Calculated results with some random noise added

4H-SiC, Si-vacancy-assisted migration of Si-site Se, q = -2 by approximate r²SCAN => migration barrier in the (0 0 1) plane 5.51 eV
diamond-cubic Si, Mn diffusing interstitially, q = 0, unpaired electrons: 3 by approximate r²SCAN (remark: The lowest form's or the saddle's largest moves, in the smaller cell and then in HSE06, add up to over 0.8 Å, so HSE06's value is less sure) => E_mig for 3D diffusion 0.52 eV
bcc Nb, Nb-vacancy-assisted migration of Nb-site Au by approximate r²SCAN => E_mig for 3D diffusion 0.93 eV
zinc-blende ZnSe, Zn-vacancy-assisted migration of Zn-site Al, q = -1 by approximate r²SCAN => E_mig for 3D diffusion 1.62 eV
fcc Rh, Rh-vacancy-assisted migration of Rh-site Mg by approximate r²SCAN => E_mig for 3D diffusion 1.69 eV
rhombohedral LiTaO3, F diffusing interstitially, q = +1 by approximate r²SCAN (remark: The r2SCAN search in 80 sites also met a path whose top is at only about 2.2 eV; At the highest saddle the closed shell isn't the lowest electronic state) => E_mig for 3D diffusion 2.13 eV
rutile GeO2, C diffusing interstitially, q = +4 by approximate r²SCAN => energy barrier for migration along [0 0 1] 1.7 eV
hexagonal BN, Sb diffusing interstitially, q = +1, unpaired electrons: 2 by approximate r²SCAN => migration barrier in the (0 0 1) plane 0.13 eV
corundum Al2O3, Al-vacancy-assisted migration of Al-site In, q = -3 by approximate r²SCAN => E_mig for 3D diffusion 2.74 eV
zinc-blende GaAs, Mn diffusing interstitially, q = +1, unpaired electrons: 4 by approximate r²SCAN => E_mig for 3D diffusion 0.08 eV
monoclinic ZrO2, W diffusing interstitially, q = +6 by approximate r²SCAN (remark: r2SCAN's barrier changed by -0.81 eV from the smaller supercell to the larger, so it may not be converged in the cell's size; The r2SCAN search in 96 sites also met a path whose top is at only about 2.0 eV) => energy barrier for migration along [1 0 1] 2.62 eV
wurtzite ZnO, Zn-vacancy-assisted migration of Zn-site Ca, q = -2 by approximate HSE06 => migration barrier in the (0 0 1) plane 1.48 eV
zinc-blende GaP, Sb diffusing interstitially, q = +1 by approximate HSE06 => E_mig for 3D diffusion 0.87 eV
fcc Ag, Ag-vacancy-assisted migration of Ag-site Zn by approximate r²SCAN => E_mig for 3D diffusion 0.04 eV
NiSi (Pnma), H migration by the interstitial mechanism, orthorhombic by approximate r²SCAN => energy barrier for migration along [0 1 0] 0.33 eV
bixbyite Sc2O3, In diffusing interstitially, q = +1 by approximate r²SCAN => E_mig for 3D diffusion 1.36 eV
SnO2 (P42/mnm), Sb migration by the interstitial mechanism, rutile, charge +5 by approximate r²SCAN (remark: In r2SCAN a form with the displaced host atom further from the guest, or the host further rearranged, lies up to 0.4 eV below the lowest compact form) => energy barrier for migration along [0 0 1] 1.48 eV
HfSiO4 (I41/amd), Ge migration by the interstitial mechanism, zircon-type, charge +4 by approximate r²SCAN (remark: r2SCAN's barrier changed by +0.46 eV from the smaller supercell to the larger, so it may not be converged in the cell's size) => energy barrier for migration along [0 0 1] 1.79 eV
tetragonal SrTiO3, N diffusing interstitially, q = +3 by approximate HSE06 => migration barrier in the (0 0 1) plane 0.12 eV
rock-salt TiN, Ti-vacancy-assisted migration of Ti-site Re by approximate r²SCAN => E_mig for 3D diffusion 3.92 eV
zinc-blende GaSb, Cl diffusing interstitially, q = -1 by approximate r²SCAN => E_mig for 3D diffusion 1.06 eV
bixbyite Y2O3, O-vacancy-assisted migration of O-site S, q = 0 by approximate HSE06 (remark: At the highest saddle the closed shell isn't the lowest electronic state) => E_mig for 3D diffusion 2.35 eV
hexagonal La2O3, Ge diffusing interstitially, q = 0 by approximate HSE06 (remark: The lowest form's or the saddle's largest moves, in the smaller cell and then in HSE06, add up to over 0.8 Å, so HSE06's value is less sure) => migration barrier in the (0 0 1) plane 0.84 eV
diamond-cubic C, Ag diffusing interstitially, q = 0, unpaired electrons: 3 by approximate HSE06 (remark: If the spin changes on the way, to 1 unpaired electrons, the barrier in r2SCAN could be as low as 4.51 eV; If the spin changes on the way, to 1 unpaired electrons, the barrier in HSE06 could be as low as 4.36 eV) => E_mig for 3D diffusion 6.1 eV
ordered zinc-blende SiGe, Zn diffusing interstitially, q = 0 by approximate HSE06 => E_mig for 3D diffusion 0.89 eV
hcp Co, F diffusing interstitially by approximate r²SCAN => E_mig for 3D diffusion 0.28 eV
HfO2 (Pca21), F migration by the vacancy mechanism, polar orthorhombic, on O's site, paired with a vacancy of O, charge +3 by approximate r²SCAN (remark: The guest and the vacancy have formal charges of one sign, so they may repel, and be kept together only by the definition) => energy barrier for migration along [0 0 1] 0.33 eV
fcc Ir, Ir-vacancy-assisted migration of Ir-site Ge by approximate r²SCAN => E_mig for 3D diffusion 3.04 eV
zircon-type ZrSiO4, Ca diffusing interstitially, q = +2 by approximate HSE06 => energy barrier for migration along [0 0 1] 0.12 eV
anatase TiO2, Al diffusing interstitially, q = +3 by approximate r²SCAN => E_mig for 3D diffusion 0.91 eV
InGaAs2 (P-4m2), Ca migration by the interstitial mechanism, ordered zinc-blende, charge +2 by approximate r²SCAN => migration barrier in the (0 0 1) plane 1.66 eV
wurtzite GaN, Ga-vacancy-assisted migration of Ga-site Si, q = -2 by approximate r²SCAN => migration barrier in the (0 0 1) plane 3.54 eV